All values below are estimates from a machine-learned model of what the named method would give, not calculations or measurements. Some random noise has been added.

In ML-r2SCAN, the segregation energy (negative when the best interface site is more stable than a site inside the semiconductor) associated with a single H interstitial at the boundary between Si(110) and a film of TaRh3 (relaxed from COD 1537859) (remark: an idealized interface) is -0.90 eV.
Within ML-r2SCAN, the segregation energy (final minus initial energy as the dopant leaves the semiconductor interior for the best interface site) for substitutional Ga on the Ge site at the Ti5Si3/Ge(110) interface (remark: an idealized interface) comes to -0.4 eV.
The ML-r2SCAN segregation energy (final minus initial energy as the dopant leaves the semiconductor interior for the best interface site) for an extra Ru atom between lattice sites where TiGe2 meets Si(111) (remark: an idealized interface) is -1.79 eV.
Estimated interface segregation energy (lowest-energy interface site minus semiconductor bulk site) for Ru at an interstitial site at the Si(111) face beneath a layer of TiAl (remark: an idealized interface) (ML-r2SCAN): -2.1 eV.
For one In atom in place of a host Ge atom placed at the Nb-on-Ge(001) interface (remark: an idealized interface), we find the ML-r2SCAN segregation energy per dopant atom to be -1.13 eV.
For Zn at a site normally held by Si at the NbIr/SiGe(001) interface (remark: an idealized interface), the best-site segregation energy (interface minus semiconductor interior) expected from ML-r2SCAN is -1.31 eV.
In the case of the C_Si substitutional defect in the interfacial region of Ca/SiGe(001) (remark: an idealized interface), the segregation energy (negative when the best interface site is more stable than a site inside the semiconductor) from ML-r2SCAN is about 0.03 eV.
At the ML-r2SCAN level, the interfacial segregation energy (energy at the preferred interface site, taking the semiconductor interior as zero) for the C_Si substitutional defect located at the SiGe(110)/Fe3Si boundary (remark: an idealized interface) is -0.2 eV.
[ML-r2SCAN] The segregation energy per atom (most stable interface position minus a position inside the semiconductor) for interstitial Fe in the interfacial region of Ti3Au/Si(001) (remark: an idealized interface) is -2.7 eV.
ML-r2SCAN puts the bulk-to-interface transfer energy (dopant energy at the best interface site minus that in the semiconductor) for an extra Pt atom between lattice sites at the interface of Ir on Si(001) (remark: an idealized interface) at -2.5 eV.
Estimated best-site segregation energy (interface minus semiconductor interior) for the N_i defect where In meets SiGe(001) (remark: an idealized interface) (ML-r2SCAN): -1.3 eV.
The predicted best-site segregation energy (interface minus semiconductor interior) for As on the Si sublattice at an interface site in the Ru2Si/SiGe(110) stack (remark: an idealized interface), using ML-r2SCAN, is -0.64 eV.
For a system consisting of CaGe on Si(001) with the O_i defect at the interface (remark: an idealized interface), the ML-r2SCAN energy of segregation (dopant at the optimal interface site minus dopant in the semiconductor) is -2.28 eV.
